Estimated by a model fitted to DFT

4H-silicon carbide (P6₃mc), O-for-C substitution complexed with a Sc-for-Si substitution / ML-predicted DFT-HSE06 / binding energy Eb for EF at midgap (isolated defects minus complex): 2.41 eV
polar orthorhombic hafnium oxide (Pca2₁), As-for-Hf substitution complexed with a Si-for-Hf substitution / ML-estimated DFT-HSE06 / binding energy Eb for As_Hf′′′ + Si_Hf′′ → (As_Hf-Si_Hf)′′′′′ (isolated defects minus complex): 0.07 eV